Machine-learning estimates, not calculations

ML-estimated r2SCAN+rVV10 run on monoclinic Pt3Si(110) grown on trigonal CaMg2Sb2(0001) (remark: this method failed a lab check: work of separation) finished: work of separation = 1.84 J/m²
ML-estimated r2SCAN+rVV10 run on β′-NbRu(110) grown on cubic Sc3InN(100) finished: work of separation = 3.9 J/m²